ML-DFT-r2SCAN predicts that La₈Br₇ClO₈ (space group P4/nmm, #129) (for T = 300 K) has a constant-volume heat capacity of 1.70 MJ/(m³ K).
ML-r2SCAN+rVV10 gives CaHgGe₂As₄ (space group I4̄, #82) (for T = 300 K) a constant-volume heat capacity of 1.49 MJ/(m³ K).
ML-DFT-r2SCAN gives La₁₁Y₅O₂₄ (space group C2, #5) (for T = 300 K) a constant-volume heat capacity of 2.05 MJ/(m³ K).
ML-DFT-r2SCAN predicts that BaCaO₂ (space group Pnma, #62) (for T = 300 K) has a constant-volume heat capacity of 2.07 MJ/(m³ K).
ML-r2SCAN+rVV10 predicts that Sr2Ca2Se3S (space group R-3m) (at 300 K) has a constant-volume heat capacity of 1.45 MJ/(m³ K).
ML-r2SCAN+rVV10 predicts that Cs₅Se₂Br₁₂ (space group R3̄m, #166) (for T = 300 K) has a constant-volume heat capacity of 1.08 MJ/(m³ K).
ML-DFT-r2SCAN predicts that Dy2Sn2O7 (space group Fd-3m) (at 300 K) has a constant-volume heat capacity of 2.54 MJ/(m³ K).
ML-r2SCAN+U predicts that BiCo₃O₆ (space group C2/m, #12) (for T = 300 K) has a constant-volume heat capacity of 2.61 MJ/(m³ K).
ML-DFT-r2SCAN gives La3YO6 (space group R-3) (at 300 K) a constant-volume heat capacity of 2.02 MJ/(m³ K).
ML-r2SCAN+rVV10 gives K₃BiBr₆ (space group R3, #146) (for T = 300 K) a constant-volume heat capacity of 1.10 MJ/(m³ K).
ML-r2SCAN+rVV10 predicts that RaThP₂S₈ (space group P4₂/mbc, #135) (for T = 300 K) has a constant-volume heat capacity of 1.38 MJ/(m³ K).
ML-DFT-r2SCAN predicts that CrWO₄ (space group Cmmm, #65) (for T = 300 K) has a constant-volume heat capacity of 2.82 MJ/(m³ K).
ML-r2SCAN+rVV10 gives Ba₂Mn₂Sb₂O (space group P6₃/mmc, #194) (for T = 300 K) a constant-volume heat capacity of 1.45 MJ/(m³ K).
ML-r2SCAN+rVV10 predicts that SbPO₄ (space group Pnma, #62) (for T = 300 K) has a constant-volume heat capacity of 2.12 MJ/(m³ K).
ML-DFT-r2SCAN gives HfScTi₂W₂O₁₂ (space group C2/m, #12) (for T = 300 K) a constant-volume heat capacity of 2.77 MJ/(m³ K).
ML-DFT-r2SCAN gives Cu₃AuSeO₅ (space group I4/mmm, #139) (for T = 300 K) a constant-volume heat capacity of 2.59 MJ/(m³ K).
ML-DFT-r2SCAN gives Cd₂Sn₃O₈ (space group P6₃mc, #186) (for T = 300 K) a constant-volume heat capacity of 2.39 MJ/(m³ K).
ML-DFT-r2SCAN predicts that Sc₂Zr₂O₇ (space group C2/m, #12) (for T = 300 K) has a constant-volume heat capacity of 2.14 MJ/(m³ K).
ML-r2SCAN+U gives Sr₃MgMnO₆ (space group Pnnm, #58) (for T = 300 K) a constant-volume heat capacity of 2.53 MJ/(m³ K).
ML-r2SCAN+rVV10 predicts that GeSeS (space group Cmmm) (at 300 K) has a constant-volume heat capacity of 1.49 MJ/(m³ K).
ML-DFT-r2SCAN predicts that Sm2(CN2)3 (space group C2/m) (at 300 K) has a constant-volume heat capacity of 1.99 MJ/(m³ K).
ML-DFT-r2SCAN predicts that BaGa₂O₄ (space group Fd3̄m, #227) (for T = 300 K) has a constant-volume heat capacity of 2.36 MJ/(m³ K).
ML-DFT-r2SCAN predicts that Bi2Sn4O11 (space group C2/c) (at 300 K) has a constant-volume heat capacity of 2.35 MJ/(m³ K).
ML-r2SCAN+U predicts that YGaTeO₆ (space group P3̄1c, #163) (for T = 300 K) has a constant-volume heat capacity of 2.48 MJ/(m³ K).